Surrogate-model predictions

Task: estimate the ML-r2SCAN+rVV10 result for P63/mmc Be(10-10) on I4/mmm Ba2ZrO4(001) (remark: this method failed a lab check: work of separation).
Answer: work of separation 1.1 J/m²

Task: estimate the ML-r2SCAN+rVV10 result for the cubic SmRh(100)/cubic silver hexafluoroantimonate (100) interface (remark: this method failed a lab check: work of separation).
Answer: work of separation 4.8 J/m²

Q: What does ML-r2SCAN+rVV10 give for the tetragonal pentatungsten trisilicide (100)/tetragonal Nb<sub>5</sub>Se<sub>4</sub>(100) interface?
A: The work of separation is 1.9 J/m².

Task: estimate the ML-r2SCAN+rVV10 result for the cubic VIr<sub>3</sub>(100)/orthorhombic Bi<sub>2</sub>Al<sub>4</sub>O<sub>9</sub>(010) interface (remark: this method failed a lab check: work of separation).
Answer: work of separation 1.1 J/m²

Q: What does ML-r2SCAN+rVV10 give for Pm-3m SmRh(111) on Pm-3m LaPd3(100)?
A: The work of separation is 3.3 J/m².

Task: estimate the ML-r2SCAN+rVV10 result for the cubic YbHg(111)/trigonal platinum ditelluride (0001) interface.
Answer: work of separation 1.4 J/m²

Q: What does ML-r2SCAN+rVV10 give for the rhombohedral HgIn(11-20)/hexagonal chromium aluminum carbide (10-10) interface?
A: The work of separation is 1.5 J/m².

Q: What does ML-r2SCAN+rVV10 give for the cubic zinc sulfide (100)/cubic manganese selenide (100) interface?
A: The work of separation is 1 J/m².

Q: What does ML-r2SCAN+rVV10 give for Fm-3m Au(111) on R-3m KPrS2(0001) (remark: this method failed a lab check: work of separation)?
A: The work of separation is 0.4 J/m².

Task: estimate the ML-r2SCAN+rVV10 result for the hexagonal SrPd<sub>5</sub>(11-21)/monoclinic Ni<sub>3</sub>Sn<sub>4</sub>(100) interface.
Answer: work of separation 2.8 J/m²

Task: estimate the ML-r2SCAN+rVV10 result for the rhombohedral bismuth telluride (0001)/cubic gallium antimonide (111)A interface.
Answer: work of separation 0.4 J/m²

Task: estimate the ML-r2SCAN+rVV10 result for the cubic LuMg(110)/hexagonal magnesium(10-11) interface.
Answer: work of separation 1.9 J/m²

Q: What does ML-r2SCAN+rVV10 give for Cmcm YGe(001) on I41/amd YSi2(001)?
A: The work of separation is 1.7 J/m².

Task: estimate the ML-r2SCAN+rVV10 result for CuPd(110) on BeO(10−10) (wurtzite structure) (remark: this method failed a lab check: a work of adhesion's change between two substrates).
Answer: work of separation 0.9 J/m²

Q: What does ML-r2SCAN+rVV10 give for the tetragonal dititanium nitride (110)/tetragonal CuBS<sub>2</sub>(101) interface (remark: this method failed a lab check: work of separation)?
A: The work of separation is 3.3 J/m².

Q: What does ML-r2SCAN+rVV10 give for the hexagonal hafnium diboride (0001)/cubic holmium monosulfide (100) interface?
A: The work of separation is 2.4 J/m².